Machine-learning estimates, not calculations

{"compound": "4H-SiC", "system": "Be–S defect pair (Be_Si–S_Si)", "method": "surrogate HSE06", "remark": "shallow levels aren't counted", "transition level above valence band (-1/-2) [eV]": 3.08}
{"compound": "tetragonal ZrO2", "space_group": "P42/nmc", "system": "Hf hopping between interstitial positions, 2+ charge state", "method": "surrogate r²SCAN", "migration barrier [eV]": 2.12}
{"compound": "ceria (CeO2)", "space_group": "Fm-3m", "system": "Cu on Ce's site next to Ge on Ce's site", "method": "surrogate HSE06", "remark": "shallow levels aren't counted", "transition level above valence band (0/-1) [eV]": 0.93}
{"compound": "alpha-Al2O3", "space_group": "R-3c", "system": "Cd–Cl defect pair (Cd_Al–Cl_O)", "method": "ML-predicted HSE06", "binding energy (positive if they attract) (Cd_Al(-1) + Cl_O(+1) → Cd_Al–Cl_O(0)) [eV]": 0.85}
{"compound": "α-quartz GeO2", "space_group": "P3121", "system": "vacancy-assisted diffusion of substitutional C on O sites, neutral charge state", "method": "ML-predicted HSE06", "migration barrier [eV]": 3.16}
{"compound": "hexagonal BN", "system": "Li–H defect pair (Li_B–H_i)", "method": "ML-estimated HSE06", "binding energy (positive if they attract) (Li_B(-2) + H_i(+1) → Li_B–H_i(-1)) [eV]": 4.76}
{"compound": "zircon-type ZrSiO4", "space_group": "I41/amd", "system": "vacancy-assisted diffusion of substitutional As on O sites, 3+ charge state", "method": "estimated r²SCAN", "migration barrier [eV]": 2.55}
{"compound": "monoclinic HfO2", "system": "In–Nb defect pair (In_Hf–Nb_Hf)", "method": "ML-HSE06", "binding energy (positive if they attract) (In_Hf(-1) + Nb_Hf(-1) → In_Hf–Nb_Hf(-2)) [eV]": -0.16}